Al<sub>3</sub>Sn<sub>6</sub>N<sub>6</sub>O<sub>26</sub>F<sub>11</sub> (#43) by ML-r²SCAN+rVV10 → estimated band gap 3.32 eV
NiN<sub>2</sub> (#12) by ML-PBEsol + spin-orbit coupling → phonon-limited resistivity at 300 K 33.2 μΩ cm
Ge0.875Sn0.125/Si0.5625Ge0.4375 on Si0.25Ge0.75(110) by ML-HSE06 + spin-orbit coupling (remark: this method failed a lab check) → hole barrier from the first layer into the second 0.74 eV
1L GeSe contacted by PdBi<sub>2</sub> by ML-r²SCAN+rVV10 → unrelaxed work of separation 0.45 J/m²